At the ML-r²SCAN level, crystalline NiWN2 on amorphous ZrO2 (remark: a learned potential made the glass) shows a rigid work of separation of 2.2 J/m^2. According to ML-r²SCAN, LaNiCu intermetallic (No. 194) has a Drude plasma frequency of 4.0 eV. At the ML-r2SCAN+rVV10 level, Hf0.56Al0.44O0.63N0.77 glass (remark: a learned potential made the glass) shows a mass density of 7.6 g/cm³. According to ML-r²SCAN, amorphous Zr61Mo16Si14Hf9 oxide (remark: a learned potential made the glass) has a static k value of 18. At the ML-r²SCAN level, the calcium oxide CaO6 (No. 221) (remark: without LO-TO splitting) shows a maximum zone-center phonon frequency (no LO-TO splitting) of 1502 cm⁻¹. At the ML-r2SCAN+rVV10 level, the magnesium niobium oxide Mg4Nb6O19 (No. 197) shows a hole mass of 5 m₀. According to ML-r²SCAN, the (010) surface of MgSn2O5 (Cmcm) (from the bulk band edges) has a valence band maximum below the vacuum level of 7.8 eV. At the ML-BEEF-vdW, on RPBE's structures level, a (102)-oriented surface of CoPtGa2 intermetallic (No. 123) shows a BEEF-vdW adsorption energy of CO of -1.2 eV. According to ML-HSE06 with spin–orbit coupling, the In0.25Ga0.75As0.75Sb0.25/Hg0.25Zn0.5Mg0.25S interface grown on InP(001) (remark: this method failed a lab check) has a conduction band step from In0.25Ga0.75As0.75Sb0.25 to Hg0.25Zn0.5Mg0.25S of 0.1 eV. According to ML-LDA, Pr3Sn4Sb3O20 (No. 33) has a B0 of 170 GPa. According to ML-r²SCAN, CsAc2Sm2Be4TlO12 (No. 9) has a static εr of 21. According to ML-r2SCAN+D3, amorphous Sb27Si19As10Ge44 (remark: a learned potential made the glass) has an estimated bandgap without tail states of 1.2 eV. According to ML-HSE06, MgRhAu2 intermetallic (No. 123) has an estimated VBM–CBM gap of 0.0 eV. According to ML-r²SCAN, LaGa7Cu2Rh6 intermetallic (No. 164) has a B0 of 149 GPa. At the ML-HSE06 level, the strontium lithium selenide Sr3LiSe2 (No. 147) shows an estimated VBM–CBM gap of 0.0 eV. At the ML-r²SCAN level, the calcium aluminum nitride Ca6AlN5 (No. 193) shows a high-frequency dielectric constant of 4.9.